Properties predicted by machine learning (not first-principles results)

Formula & Space group & Case & Method & Remark & Result \\
\hline
Ni4GeB & P21/m & neutral Ge vacancy, Ge-rich & ML-r2SCAN meta-GGA & - & energy of formation 1.63 eV \\
Zr12Ti2Ga12Ru3Rh6 & P63/mcm & - & ML-r2SCAN meta-GGA & - & shear modulus of elasticity 73 GPa \\
Al4SnSe8 & R3m & - & ML-HSEsol & - & ε$_{s}$ 12.2 \\
NaTa0.5Sb0.5O3/K0.5Na0.5SbO3 on SrTiO3(001) & - & - & an ML model of a dielectric-dependent hybrid+SOC & this method failed a lab check & CBO (K$_{0.5}$Na$_{0.5}$SbO$_{3}$ − NaTa$_{0.5}$Sb$_{0.5}$O$_{3}$) -2.97 eV \\
C$_{8}$H$_{5}$FeNO$_{2}$S & P-1 & - & ML-HSE06 hybrid DFT & - & predicted E$_{gap}$ 3.57 eV \\
61.4SnO$_{2}$·13.6Ga$_{2}$O$_{3}$·25BaO glass & - & - & ML-r2SCAN+rVV10 & a learned potential made the glass & Young's modulus 90 GPa \\
Si$_{0.79}$Zr$_{0.21}$O$_{1.333}$N$_{0.444}$ glass & - & - & ML-r2SCAN+rVV10 & a learned potential made the glass & ΔE$_{form}$ -2.54 eV atom⁻¹ \\
ScAlO$_{3}$ (scandium orthoaluminate) & Pnma & native Sc interstitial (Sc$_{\mathrm{i}}$), in the growth that favours it most & ML-r2SCAN with HSE06 band edges & further charges may be stable & midgap formation energy 5.38 eV \\
71TiO$_{2}$·29SiO$_{2}$ glass & - & - & an ML model of a learned potential & - & mass per unit volume 3.52 g/cc \\
In$_{0.5}$Al$_{0.125}$Ga$_{0.375}$As/AlAsP (P content 6.25%) interface, pseudomorphic on Ge(110) & - & - & ML-HSE06+SOC & this method failed a lab check & VBO (In$_{0.5}$Al$_{0.125}$Ga$_{0.375}$As − AlAs$_{0.9375}$P$_{0.0625}$) 0.75 eV \\
Pa3Rh3Sb4 & I-43d & interstitial Be & ML-r2SCAN with HSE06 band edges & further charges may be stable & (+/0) charge transition level above the VBM 0.68 eV \\
MgPd contact to GaSb (110) & - & - & ML-r2SCAN meta-GGA & - & specific interfacial energy 0.44 J m-2 \\
Rb2NaInSb2 & P21/m & (100) surface & ML-r2SCAN meta-GGA & - & surface energy 0.20 J m-2 \\
melilite-type ZnBa$_{2}$Ge$_{2}$O$_{7}$ & - & Sb dopant on a Ge site (Sb$_{\mathrm{Ge}}$) & ML-HSE06 hybrid DFT & further charges may be stable & (+/0) charge transition level above the VBM 3.24 eV \\
HfNi$_{2}$Si$_{2}$ contact to Si (111) & - & - & ML-r2SCAN with HSE06 band edges & this method failed a lab check & Schottky barrier height for electrons 0.52 eV \\
BiGa$_{4}$In$_{7}$Sc$_{4}$S$_{24}$(100) surface & P2$_{1}$ & - & ML-r2SCAN+rVV10 & - & ionization potential 6.43 eV \\